Surrogate-model predictions

## trigonal SiTe2 (01-11) on cubic CoSi2 (111)
ML-r2SCAN+rVV10 results
W_sep: 1.16 J/m²